BaCl₂ (100) [Pnma] with an In₄Se₃ (010) [Pnnm] overlayer / ML-r2SCAN+rVV10 (remark: this method failed a lab check) / work of separation (WoS): 0.32 J/m2
Ba₂PdF₆ (100) [Cmce] with a TaN (11-20) [P-62m] overlayer / ML-r2SCAN+rVV10 (remark: this method failed a lab check) / work of separation (WoS): 0.82 J/m2
LaAlO₃ (10-14) [R-3c] with a Co₂Si (001) [Pnma] overlayer / ML-r2SCAN+rVV10 (remark: this method failed a lab check) / work of separation (WoS): 1.58 J/m2
NbAs (001) [I4₁md] with a ZrTe₂ (0001) [P-3m1] overlayer / ML-r2SCAN+rVV10 (remark: this method failed a lab check) / work of separation (WoS): 1.94 J/m2
Ge₂Sb₂Te₅ (0001) [P-3m1] with a PbI₂ (0001) [P6₃mc] [4H polytype] overlayer / ML-r2SCAN+rVV10 (remark: this method failed a lab check) / work of separation (WoS): 0.22 J/m2
I4/mmm Pa(101) on Pm-3n Mo3Ga(100) / ML-r2SCAN+rVV10 (remark: this method failed a lab check) / work of separation (WoS): 4.23 J/m2
Ru (0001) [P6₃/mmc] with a V₃Si (100) [Pm-3n] overlayer / ML-r2SCAN+rVV10 (remark: this method failed a lab check) / work of separation (WoS): 5.19 J/m2
P6222 NbGe2(0001) on P63/mmc MoS2(0001) / ML-r2SCAN+rVV10 (remark: this method failed a lab check) / work of separation (WoS): 0.78 J/m2
Nb₂B₃ (010) [Cmcm] with a PbBrF (001) [P4/nmm] overlayer / ML-r2SCAN+rVV10 (remark: this method failed a lab check) / work of separation (WoS): 1.31 J/m2
Fd-3m Fe3O4(100) on Cmm2 V2MoO8(010) / ML-r2SCAN+rVV10 (remark: this method failed a lab check) / work of separation (WoS): 2.09 J/m2
Ru (0001) [P6₃/mmc] with a ScPd₃ (110) [Pm-3m] overlayer / ML-r2SCAN+rVV10 (remark: this method failed a lab check) / work of separation (WoS): 4.06 J/m2
Mg₂NF (101) [I4₁/amd] with a ScAlN₂ (100) [Pmc2₁] [wurtzite (11-20)] overlayer / ML-r2SCAN+rVV10 (remark: this method failed a lab check) / work of separation (WoS): 1.52 J/m2
R-3m Sr3P2O8(0001) on Pnma SnSe(100) / ML-r2SCAN+rVV10 (remark: this method failed a lab check) / work of separation (WoS): 0.37 J/m2
Sn₂S₃ (001) [Pnma] with a BaPd (010) [Cmcm] overlayer / ML-r2SCAN+rVV10 (remark: this method failed a lab check) / work of separation (WoS): 1.18 J/m2
F-43m InP(110) on F-43m InP(110), fit 2 / ML-r2SCAN+rVV10 (remark: this method failed a lab check) / work of separation (WoS): 1.80 J/m2
SrHg (100) [Pm-3m] with an AlAs (110) [F-43m] overlayer, coincidence cell 2 / ML-r2SCAN+rVV10 (remark: this method failed a lab check) / work of separation (WoS): 1.14 J/m2
P-3m1 PtTe2(0001) on R-3m TlBiTe2(0001) / ML-r2SCAN+rVV10 (remark: this method failed a lab check) / work of separation (WoS): 0.33 J/m2
LaN (100) [Fm-3m] with a CaF₂ (110) [Fm-3m] overlayer / ML-r2SCAN+rVV10 (remark: this method failed a lab check) / work of separation (WoS): 0.85 J/m2
Ti₃AlN (100) [Pm-3m] with a LiF (100) [Fm-3m] overlayer / ML-r2SCAN+rVV10 (remark: this method failed a lab check) / work of separation (WoS): 0.95 J/m2
ScPO₄ (100) [I4₁/amd] with a LaSe (100) [Fm-3m] overlayer / ML-r2SCAN+rVV10 (remark: this method failed a lab check) / work of separation (WoS): 0.81 J/m2
ZrRu (110) [Pm-3m] with a CdSiAs₂ (101) [I-42d] overlayer / ML-r2SCAN+rVV10 (remark: this method failed a lab check) / work of separation (WoS): 2.28 J/m2
P-4m2 CdZnTe2(100) [zincblende (110)] on Pnma SrZrO3(001) / ML-r2SCAN+rVV10 (remark: this method failed a lab check) / work of separation (WoS): 0.77 J/m2
MgO (100) [Fm-3m] with an AlGaAs₂ (112) [P-4m2] [zincblende (110)] overlayer / ML-r2SCAN+rVV10 (remark: this method failed a lab check) / work of separation (WoS): 0.43 J/m2
P63/mcm Sc5Si3(10-10) on I4mm Pb2ZrTiO6(100) [perovskite (110)] / ML-r2SCAN+rVV10 (remark: this method failed a lab check) / work of separation (WoS): 3.01 J/m2
BP (111)B [F-43m] with a MoTe₂ (001) [P2₁/m] overlayer / ML-r2SCAN+rVV10 (remark: this method failed a lab check) / work of separation (WoS): 0.48 J/m2
Ca₃SnO (100) [Pm-3m] with a TiB (101) [Pnma] overlayer / ML-r2SCAN+rVV10 (remark: this method failed a lab check) / work of separation (WoS): 2.02 J/m2
HfSiO₄ (100) [I4₁/amd] with a Nd (0001) [P6₃/mmc] overlayer / ML-r2SCAN+rVV10 (remark: this method failed a lab check) / work of separation (WoS): 1.57 J/m2
Ge₂Sb₂Te₅ (0001) [P-3m1] with a Cu₂SnS₃ (010) [Cc] overlayer / ML-r2SCAN+rVV10 (remark: this method failed a lab check) / work of separation (WoS): 0.33 J/m2
Al₂O₃ (0001) [R-3c] with an As₂Te₃ (001) [C2/m] overlayer, coincidence cell 2 / ML-r2SCAN+rVV10 (remark: this method failed a lab check) / work of separation (WoS): 0.51 J/m2
HfTe₃ (001) [P2₁/m] with a TiSi (001) [Pnma] overlayer / ML-r2SCAN+rVV10 (remark: this method failed a lab check) / work of separation (WoS): 1.00 J/m2
Lu₂Si₂O₇ (110) [C2/m] with a NbC (100) [Fm-3m] overlayer / ML-r2SCAN+rVV10 (remark: this method failed a lab check) / work of separation (WoS): 1.08 J/m2
InSe (0001) [R3m] with a CaO (100) [Fm-3m] overlayer / ML-r2SCAN+rVV10 (remark: this method failed a lab check) / work of separation (WoS): 0.33 J/m2